# Surrogate-model predictions

When Mn2Ag9Zn [P4/mmm, No. 123] is calculated with ML-DFT-r2SCAN, the ν is 0.357.
When InZr4S8 [F-43m, No. 216] is calculated with ML-r²SCAN+rVV10, the ν is 0.313.
We ran ML-DFT-r2SCAN on Zr3Y2PdZnIn2 [Amm2] and found that its ν is 0.307.
We ran ML-DFT-r2SCAN on La4Ti6ZnGaC6 [P4/mmm] and found that its ν is 0.264.
We ran ML-DFT-r2SCAN on Ti3S2Y2 [Cmmm] and found that its ν is 0.259.
When NaCuS6 [C2/m, No. 12] is calculated with ML-r²SCAN+rVV10, the ν is 0.300.
We ran ML-DFT-r2SCAN on CaNiGa10 [Pmmm, No. 47] and found that its ν is 0.352.
When Te7H8VO7 [P3221, No. 154] is calculated with ML-r²SCAN+rVV10, the ν is 0.287.
When Ag2MnGeTe2Se2 [C2] is calculated with ML-DFT-r2SCAN, the ν is 0.372.
We ran ML-DFT-r2SCAN on Cu4Te [Fdd2, No. 43] and found that its ν is 0.371.
When ScMn2C2 [Fddd, No. 70] is calculated with ML-DFT-r2SCAN, the ν is 0.311.
We ran ML-DFT-r2SCAN on MnPd4Ag2Ge [P4/mmm, No. 123] and found that its ν is 0.376.
When SrCoPdGe2 [I-4m2, No. 119] is calculated with ML-DFT-r2SCAN, the ν is 0.246.
We ran ML-DFT-r2SCAN on Y6C2TeSe3 [C2/m] and found that its ν is 0.226.
We ran ML-DFT-r2SCAN on Ta9Si2Mo2RuW4 [P63/mmc, No. 194] and found that its ν is 0.307.
We ran ML-r²SCAN+U on Bi3Fe2Sb3O14 [R-3m, No. 166] and found that its ν is 0.288.